Rough figures, taken from calculations and perturbed at random.

The lowest energy found relative to the nearest pair (charge 0, 3.89 Å apart) for Hf replacing Si complexed with Hf replacing Si in β-silicon nitride, according to approximate r²SCAN, is -0.23 eV.
The approximate r²SCAN prediction for the lowest energy found relative to the nearest pair (charge +1, 5.68 Å apart) of In on Ge's site next to S on Ge's site in diamond-cubic Ge (Fd-3m) is about 0.98 eV.
Here the lowest energy found relative to the nearest pair (charge -4, 4.02 Å apart) for Ba replacing Hf complexed with C replacing O in m-hafnia is given by approximate r²SCAN as -1.10 eV.
The approximate r²SCAN functional places the lowest energy found relative to the nearest pair (charge -2, 4.14 Å apart) for P replacing Se complexed with Ta replacing W in 2H-tungsten diselenide (P6_3/mmc, hexagonal) at about -0.31 eV.
For Be on Ga's site next to Si on Ga's site in β-Ga2O3 (C2/m), we find the approximate r²SCAN lowest energy found relative to the nearest pair (charge 0, 4.34 Å apart) to be about 0.15 eV.
Applied to Sr on Hf's site next to Y on Hf's site in monoclinic HfO2 (P21/c), approximate r²SCAN gives the lowest energy found relative to the nearest pair (charge -3, 4.54 Å apart) as 0.09 eV.
Within the approximate r²SCAN approximation, the lowest energy found relative to the nearest pair (charge +2, 4.44 Å apart) for F replacing S complexed with F replacing S in molybdenite (molybdenum disulphide) (P6_3/mmc, hexagonal) (remark: F_S–F_S(+2) has its parts in two layers) takes the value about 0.6 eV.
With approximate r²SCAN, the lowest energy found relative to the nearest pair (charge +2, 3.61 Å apart) for O on N's site next to S on N's site in BN (F-43m) is -0.24 eV.
